All results below come from a machine-learned surrogate that estimates what the named method would give; none is a calculation or measurement. Some random noise has been added.

Property: separation energy per unit area (after relaxation, impurity kept on the side that minimizes the energy); system: HfO2(111) (baddeleyite structure) coated with Ru(0001), with Ti at 0.25 monolayer coverage at the boundary (remark: this method failed a lab check: a work of adhesion's change between two substrates); estimated r2SCAN+rVV10 value: 1.7 J/m2.
In the estimated r2SCAN+rVV10 description of the Mo(110)/V-ended V3Si(001) (A15 structure) stack with 6.9 atoms/nm² of N between the layers (remark: this method has passed no lab check, and failed one on pairs that react), the work of adhesion (energy per area to part the interface into relaxed surfaces, leaving the impurity where the energy is lower) is about 4.01 J/m².
Estimated r2SCAN puts the relaxed separation energy per unit area for the Sb(0001)/fluorite-type CoSi2(111) stack with 9.1 Cl atoms per square nanometre between the layers (remark: not checked against measurements) at about 0.1 J/m2.
Applied to the CuAu(101)/TiSi2(010) (C49 structure) interface after the addition of 9.6 atoms of B per square nanometre (remark: not checked against measurements), estimated r2SCAN gives the impurity-modified work of separation as 1.75 J/m2.
Q: What is the estimated r2SCAN+rVV10 work of adhesion (energy per area to part the interface into relaxed surfaces, leaving the impurity where the energy is lower) for Ir(111) deposited over 7.5 atoms of Al per square nanometre on M′-fergusonite-type YTaO4(010) (remark: this method failed a lab check: a work of adhesion's change between two substrates)? A: 1.5 J/m2.
[estimated r2SCAN] The relaxed work of separation (cost per unit area of detaching the film, with the impurity on the more favourable face) for Ag(111) on rutile-type GeO2(101) with 1.2e15 S atoms per square centimetre between them (remark: not checked against measurements) is 0.1 J/m2.
For the impurity-modified work of separation of Ta(110) deposited over C at a coverage of 1 ML on WSi2(101) (molybdenum disilicide structure) (remark: this method has passed no lab check, and failed one on pairs that react), estimated r2SCAN+rVV10 yields 2.0 J/m².
Next is Ni(111) on IrO2(110) (rutile structure) with 3/4 ML of Cr between them (remark: not checked against measurements), where estimated r2SCAN puts the relaxed interfacial work of separation at about 4.7 J/m2.
Property: work of separation after relaxation; system: an overlayer of Al(111) on ε-TaN-type TaN(11-20) with a sheet density of 6.1e14 N atoms per cm² at the buried interface (remark: not checked against measurements); estimated r2SCAN value: 2.0 J/m2.
The predicted separation energy per unit area (after relaxation, impurity kept on the side that minimizes the energy) for the Ag(001)/cubic perovskite-type SrMoO3(110) junction incorporating 0.81 ML of Cr (remark: not checked against measurements), using estimated r2SCAN, is 1.8 J/m2.
Next is the interface between In(101) and β-YF3-type YF3(111) containing 7.6e14 O atoms per square centimetre (remark: not checked against measurements), where estimated r2SCAN puts the interfacial work of separation at 1.2 J/m².
With exchange and correlation described by estimated r2SCAN+rVV10, the work of separation (relaxed separated slabs minus the joined interface, per unit area, with the impurity on its preferred side) for an interface holding B at an areal density of 9.5 nm^-2 between Ag(001) and tetragonal zirconia-type ZrO2(101) (remark: this method failed a lab check: a work of adhesion's change between two substrates) is 1.2 J/m².
[estimated r2SCAN+rVV10] The relaxed separation energy per unit area for Cr(110) deposited over 9.1 Al atoms per square nanometre on Si3N4(10-10) (β-silicon nitride structure) (remark: this method failed its lab check) is 2.47 J/m².
For TiN(001) bonded to LaAlO3(11-20) (rhombohedral perovskite structure) with Mg at a dose of 6.2e14 cm^-2 in between (remark: not checked against measurements), the estimated r2SCAN work of adhesion (energy per area to part the interface into relaxed surfaces, leaving the impurity where the energy is lower) is 0.80 J/m².
With the estimated r2SCAN functional, the relaxed separation work (lower of the values for leaving the impurity on the film or on the substrate) for an overlayer of Ta(110) on Nb2O5(111) (B-type pentoxide structure) with 6.9e14 Cl atoms per square centimetre at the buried interface (remark: not checked against measurements) works out to 0.0 J/m².
